Estimated by a model fitted to DFT

4H-SiC, Cl_Si-S_Si complex by surrogate HSE06 (remark: shallow levels aren't counted) → +2/+1 level, VBM-referenced 1.51 eV
bixbyite In2O3 (space group Ia-3), nearest-neighbour pair of substitutional Ga on the In site and Ni occupying one In site by ML-estimated HSE06 (remark: shallow levels aren't counted) → transition level above valence band (+2/+1) 0.29 eV
monoclinic ZrO2 (space group P21/c), Ga on Zr's site next to interstitial Co by surrogate HSE06 (remark: shallow levels aren't counted) → energy of the +2/+1 transition above the valence band top 1.56 eV
rutile TiO2, Si in place of one O atom beside substitutional Nb on the Ti sublattice by estimated HSE06 (remark: shallow levels aren't counted) → (+1/0) level measured from the valence band maximum 2.71 eV
silicon, zinc on the silicon site next to an extra, interstitial chlorine atom by ML-predicted HSE06 (remark: shallow levels aren't counted) → transition level above valence band (0/-1) 0.48 eV
2H-WSe2 (space group P63/mmc), one Al atom in place of a host W atom as a nearest neighbour of the Ti_W substitutional defect by estimated HSE06 (remark: shallow levels aren't counted) → thermodynamic -2/-3 level above the valence band 0.91 eV
orthorhombic Si2N2O, complex of Zr in place of one Si atom and a Mn atom at an interstitial site by ML-estimated HSE06 (remark: shallow levels aren't counted) → -2/-3 level relative to the VBM 6.59 eV
β-Si3N4, Cd_Si-O_i complex by ML-predicted HSE06 (remark: shallow levels aren't counted) → ε(-1/-2) above the valence band maximum 1.92 eV